Machine-learning estimates.

| compound | space group | method | elastic constant C11 [GPa] |
|---|---|---|---|
| MgTh2In3 | Cmmm | ML-r2SCAN | 107 |
| ScCrIrP2 | I-4m2 | ML-r2SCAN | 273 |
| Sr6PdAl2 | P-62m | ML-r2SCAN | 35 |
| La4YIn5 | P4/mmm | ML-r2SCAN | 63 |
| Mo2GeF6 | P-1 | ML-r2SCAN | 36 |
| La2HfBeSe7 | C2/m | ML-r2SCAN | 89 |
| Ca2Pt3Zn4Al | P-4m2 | ML-r2SCAN | 122 |
| La3SiI3 | I4132 | ML-r2SCAN+rVV10 | 74 |
| Ac3SnS | R-3 | ML-r2SCAN | 74 |
| SmAlSn | Pnma | ML-r2SCAN | 120 |
| CNSOF5 | Pnma | ML-r2SCAN+rVV10 | 18 |
| Ga5Mo2O12 | Pmn21 | ML-r2SCAN+U | 297 |
| ZrAgCuP2 | I-4m2 | ML-r2SCAN | 205 |
| MgIr3 | Pm-3m | ML-r2SCAN | 343 |
| Nd2YTh2Ga3Ni9 | P3m1 | ML-r2SCAN | 175 |
| La2AgAl3 | P63/mmc | ML-r2SCAN | 125 |